Estimates from a network trained on simulations for materials that may not exist (not simulated directly).

When a neutral O vacancy in Pb4O3 (space group R-3m) (O-rich) is calculated with ML-r²SCAN+rVV10, the formation energy is 2.91 eV.
When Li3Cu6BiF20 (space group I4/mmm, no. 139) is calculated with ML-HSE06, the high-frequency dielectric constant is 2.64.